Values estimated by a neural network for possibly hypothetical materials

## amorphous Si33Y3.7O46.9N16.5
an ML model of a learned potential results
density: 2.77 g/cm³

## amorphous germanium-silicon-tellurium-selenium (9 at.% Ge, 33 at.% Si, 10 at.% Te and 48 at.% Se)
an ML model of a learned potential results
density: 3.50 g/cm³

## amorphous Al52Si25Mg23 oxide
an ML model of a learned potential results
density: 2.71 g/cm³

## amorphous germanium-arsenic-sulfur (21 at.% Ge, 13 at.% As and 66 at.% S)
an ML model of a learned potential results
density: 2.55 g/cm³

## amorphous La/Mg-doped SiO2 (15 cation % La and 9 cation % Mg)
an ML model of a learned potential results
density: 2.91 g/cm³

## amorphous arsenic-tellurium-sulfur (24 at.% As, 26 at.% Te and 50 at.% S)
an ML model of a learned potential results
density: 3.83 g/cm³

## amorphous arsenic-antimony-selenium (29 at.% As, 18 at.% Sb and 53 at.% Se)
an ML model of a learned potential results
density: 4.67 g/cm³

## amorphous As78Mg22 oxynitride with 32% N
an ML model of a learned potential results
density: 3.93 g/cm³

## amorphous Ge23Si8Te51Se18
an ML model of a learned potential results
density: 4.76 g/cm³

## amorphous Si22Al18O38.4N21.6
an ML model of a learned potential results
density: 2.78 g/cm³

## amorphous silicon-arsenic-selenium (52 at.% Si, 3 at.% As and 45 at.% Se)
an ML model of a learned potential results
density: 3.25 g/cm³

## amorphous Si22As7Te45Sb26
an ML model of a learned potential results
density: 4.98 g/cm³